Estimates from a network trained on simulations (not simulated directly):

ML-r2SCAN+rVV10 with HSE06 band edges predicts that an Ag (111) contact to 1L Sb2Te3 (remark: this method failed a lab check) has an Ec − EF at the interface of -0.32 eV. ML-r2SCAN+rVV10 with HSE06 band edges predicts that a VS2 contact to 1L ZrS3 (remark: this method failed a lab check) has an Ec − EF at the interface of 0.95 eV. ML-r2SCAN+rVV10 with HSE06 band edges gives monolayer WS2 on Cr(110) (remark: this method failed a lab check) an Ec − EF at the interface of 0.83 eV. ML-r2SCAN+rVV10 with HSE06 band edges gives monolayer SnO on HfN(100) (remark: this method failed a lab check) an Ec − EF at the interface of 1.26 eV. ML-r2SCAN+rVV10 with HSE06 band edges predicts that a NbS2 contact to 1L h-BN (remark: this method failed a lab check) has an Ec − EF at the interface of 3.93 eV. ML-r2SCAN+rVV10 with HSE06 band edges predicts that monolayer WSi2N4 on Ni(111) (remark: this method failed a lab check) has an Ec − EF at the interface of 0.78 eV. ML-r2SCAN+rVV10 with HSE06 band edges gives a Ta (111) contact to 1L HfSe2 (remark: this method failed a lab check) an Ec − EF at the interface of 0.29 eV. ML-r2SCAN+rVV10 with HSE06 band edges predicts that a VTe2 contact to 1L Bi2Se3 (remark: this method failed a lab check) has an Ec − EF at the interface of -0.43 eV. ML-r2SCAN+rVV10 with HSE06 band edges predicts that a VS2 contact to 1L SnSe2 (remark: this method failed a lab check) has an Ec − EF at the interface of 0.50 eV. ML-r2SCAN+rVV10 with HSE06 band edges gives monolayer h-BN on Ga(010) (remark: this method failed a lab check) an Ec − EF at the interface of 3.26 eV. ML-r2SCAN+rVV10 with HSE06 band edges predicts that a Pt (111) contact to 1L PdSe2 (remark: this method failed a lab check) has an Ec − EF at the interface of 1.05 eV. ML-r2SCAN+rVV10 with HSE06 band edges gives an In (101) contact to 1L MoTe2 (remark: this method failed a lab check) an Ec − EF at the interface of 0.36 eV.